Estimates from a network trained on simulations for possibly hypothetical materials (not simulated directly)

## Cs2Mg2Co3Cu8P5 (Pmm2)
ML-r2SCAN meta-GGA results
interband ε2 (5 eV): 5.94